Values estimated by a neural network for possibly hypothetical materials (not calculations)

When In0.5Ga0.5As0.9375Sb0.0625/Hg0.25Mg0.75S on InP(001) is calculated with ML-HSE06 + spin-orbit coupling (remark: this method failed a lab check), the VBM of In<sub>0.5</sub>Ga<sub>0.5</sub>As<sub>0.9375</sub>Sb<sub>0.0625</sub> relative to Hg<sub>0.25</sub>Mg<sub>0.75</sub>S is 1.65 eV.
When HfTiInC in P6<sub>3</sub>mc, No. 186 is calculated with ML-r2SCAN meta-GGA, the Drude plasma energy ħΩ_p is 3.74 eV.
When Tl2OsBr4F2 in P1 is calculated with ML-HSE06 hybrid DFT, the predicted bandgap energy is 1.62 eV.
When a H interstitial (H<sub>i</sub>) in CaC<sub>2</sub>O<sub>4</sub> (calcium ethanedioate) in Pmna, No. 53 is calculated with ML-HSE06 hybrid DFT (remark: further charges may be stable), the donor level (1+/0) above E<sub>v</sub> is 3.25 eV.
When AgScV<sub>2</sub>Te<sub>4</sub> in P2/m, No. 10 is calculated with ML-DFT (PBEsol), the E<sub>f</sub> is -0.42 eV per atom.
We ran ML-r2SCAN with HSE06 band edges on the Ni<sub>2</sub>B/InGaP<sub>2</sub> (001) interface (remark: this method failed a lab check) and found that its n-SBH is 0.88 eV.
We ran an ML model of a dielectric-dependent hybrid + spin-orbit coupling on the β-Al<sub>1.25</sub>In<sub>0.5</sub>Ga<sub>0.25</sub>O<sub>3</sub>/β-Al<sub>0.75</sub>In<sub>0.25</sub>GaO<sub>3</sub> heterojunction on a (010) β-Al<sub>1.25</sub>Sc<sub>0.75</sub>O<sub>3</sub> substrate (remark: this method failed a lab check) and found that its CBM of β-Al<sub>0.75</sub>In<sub>0.25</sub>GaO<sub>3</sub> relative to β-Al<sub>1.25</sub>In<sub>0.5</sub>Ga<sub>0.25</sub>O<sub>3</sub> is 0.18 eV.
When BaFe<sub>4</sub>P<sub>12</sub> in Im-3, No. 204 is calculated with ML-r2SCAN meta-GGA, the shear modulus G is 126 GPa.